A machine-learned model estimated all of the following values to approximate the stated functional; they are not calculations or measurements. Some random noise has been added.

What does estimated HSE06 give for the cumulative binding energy of the vacancy-dopant cluster Al2SV in Ge (Fd-3m) (remark: all defects neutral)? about 3.32 eV.
If you need the impurity-modified work of separation for Ti-ended 211 MAX-type Ti2AlC(0001) coated with Pb(001), with a sheet density of 1.3e15 Mg atoms per cm² at the boundary (remark: this method has passed no lab check, and failed one on pairs that react), estimated r2SCAN+rVV10 gives 1.50 J/m2.
The estimated HSE06 binding energy (cost of moving the two defects far apart, all species neutral) for one Cr atom in an interstitial position as a nearest neighbour of the W_B substitutional defect in cubic BN is about 0.93 eV.
Estimated r2SCAN | Nb(110) on Ta2C(01-11) (anti-CdI2 structure) with an amount of Cr equivalent to 0.92 ML where the two meet (remark: not checked against measurements) | work of separation (relaxed, with the impurity staying on whichever surface gives the lower energy) | 4.4 J/m2
For Cl substituting for O immediately neighbouring a single Mo atom replacing N in Si2N2O (Cmc21) (remark: all defects neutral), the pair binding energy at the estimated HSE06 level of theory is 3.8 eV.
As for SiGe, ordered as zinc blende (the real alloy is random) with Y substituting for Ge sitting right next to the Pd_i defect, the defect binding energy (pair and separate parts all uncharged, positive means bound) with estimated HSE06 comes out at 2.44 eV.
We consider an extra W atom between lattice sites and interstitial Sc on neighbouring sites in C (Fd-3m), for which the estimated HSE06 neutral complex binding energy is 5.2 eV.
Here the segregation energy (energy change on moving the dopant from inside the semiconductor to its most stable interface site) for a substitutional S atom where amorphous Ti0.8Si0.2O2 meets SiGe(001) (remark: an idealized interface; a learned potential made the glass) is given by estimated r2SCAN as -1.20 eV.
For a system consisting of substitutional S at the Si(110) face beneath a layer of Sc3In (relaxed from COD 2310365) (remark: an idealized interface), the estimated r2SCAN interfacial segregation energy (energy at the preferred interface site, taking the semiconductor interior as zero) is -2.5 eV.
